Properties predicted by machine learning for materials that may not exist (not first-principles results).

We ran ML-r2SCAN+rVV10 on double-layer SiTe2 (remark: this method failed a lab check) and found that its W_sep is 0.30 J m⁻².
We ran ML-r2SCAN+rVV10 on bilayer PdFeTe3 (remark: this method failed a lab check) and found that its W_sep is 0.53 J m⁻².
We ran ML-r2SCAN+rVV10 on double-layer HfSe3 (remark: this method failed a lab check) and found that its W_sep is 0.34 J m⁻².
We ran ML-r2SCAN+rVV10 on bilayer MnI2 (remark: this method failed a lab check) and found that its W_sep is 0.20 J m⁻².
We ran ML-r2SCAN+rVV10 on double-layer GeSe2 (remark: this method failed a lab check) and found that its W_sep is 0.26 J m⁻².
When bilayer Ta2O5 is calculated with ML-r2SCAN+rVV10 (remark: this method failed a lab check), the W_sep is 0.43 J m⁻².
We ran ML-r2SCAN+rVV10 on bilayer NiS2 (remark: this method failed a lab check) and found that its W_sep is 0.45 J m⁻².
We ran ML-r2SCAN+rVV10 on double-layer NbReTe4 (remark: this method failed a lab check) and found that its W_sep is 0.35 J m⁻².